Estimates, from a fitted model

For each compound: ML-estimated band-gap energy [eV]; ML-estimated Debye θ [kelvin]
Ba6Sr2KSbTe10 is 1.7 160
Nd0.664Gd0.166Yb0.1Er0.02Sc0.05VO4 is 3.5 390
K2S0.94O0.06 is 2.1 250
Ga3Ag4PS3O6 is 2.6 280
PdNF is 1.7 270
ScAgS2 is 2.1 260
CsK2As is 0.9 160
Rb3AlB4O9 is 5.9 350
Nd1.75La0.25HfSe5 is 1.0 240
Cs2Zn0.85Be0.15Sn3Se8 is 2.0 150
Al0.12As0.06Ga0.38In0.5P0.94 is 2.0 350
CsV3CuPb3O12 is 1.9 260
Gd3NdO6 is 5.2 370
Hg7.49Co0.01As4Cl6 is 1.7 140
MgSb4S8 is 1.6 230
KAsS2 is 2.2 190
Ti6Tl5Ag0.96Li0.04Se27 is 0.8 170
K1.98Cs0.02MgCl4 is 7.5 260
Ba2As1.8Bi0.2Se5 is 1.4 190
Tl4Ta2O11 is 2.4 310
VO0.6S0.4Cl is 1.7 260
Rb2PdBr4 is 1.8 130
B0.8Sb0.2PS4 is 2.8 220
NaLi2PSe4 is 2.6 210
Y0.4Er0.6N is 1.7 520
S4Pt2Ga2Se3Hg2 is 1.6 190
Dy0.2Gd0.8ClO is 5.5 310
Na0.2Tl1.8ZnSiTe4 is 1.1 140
Sc2HgS4 is 1.7 260
Ca0.97La0.03GeO3 [Pnma] is 4.5 690
Cs6TlPb3Br19 is 2.1 110
In2S3.81Te0.19Zn is 2.5 260